Estimates, from a fitted model

Columns: ML-estimated bulk modulus [GPa]; ML-estimated temperature of fusion [K]; ML-estimated volume per atom [Å³]; ML-estimated formation energy [eV/atom]
Cd$_{2}$LaO$_{2}$ = 83, 1514, 17.85, -2.04
MoTbV = 99, 1552, 19.44, 0.00
C$_{2}$FeO$_{2}$ = 39.7, 977, 14.05, -0.75
Ho$_{3}$TaTe$_{7}$ = 42.6, 1641, 29.1, -1.16
gallium monoxide [#187] = 77, 1560, 14.47, -2.00
Mg$_{0.3}$Fe$_{0.7}$O = 154, 1816, 9.90, -1.95
CuBiO = 43.2, 937, 18.38, -0.59
Sc$_{0.74}$Zr$_{0.26}$F$_{3.4}$ = 73, 1367, 14.22, -4.16
CuTa2 = 200, 1946, 15.99, 0.02
FSb$_{2}$Te [#12] = 36.9, 730, 26.7, -0.77
tin(IV) sulfate = 35.9, 834, 12.80, -1.52
MoO$_{12}$Re$_{3}$ [#129] = 131, 1235, 14.20, -1.65
S$_{5}$Ta$_{4}$ [#87] = 115, 1936, 18.52, -1.09
B$_{2}$WY = 204, 2463, 13.05, -0.53
Mo$_{2}$Si = 245, 2438, 14.34, -0.37
AlCu$_{2}$Zn = 118, 1138, 13.07, -0.17
Hf$_{0.75}$Ti$_{0.25}$C$_{0.98}$ = 236, 3778, 12.23, -1.05
Ti2Zn9B6O22 = 123, 1376, 10.40, -2.38
NdAsSe = 80, 1890, 23.8, -1.63
BaBeH$_{2}$O$_{8}$V$_{2}$ = 48.8, 1186, 12.20, -2.44
AlF$_{4}$Hg = 66, 909, 13.19, -2.93
Co$_{2}$GdNb$_{6}$Ta$_{4}$ = 175, 1881, 17.80, -0.09
Ge$_{2}$Y$_{2}$Zn$_{15}$ = 82, 1100, 16.53, -0.29
EuPd$_{2.9}$Cu$_{0.1}$B$_{0.32}$ = 127, 1484, 16.82, -0.65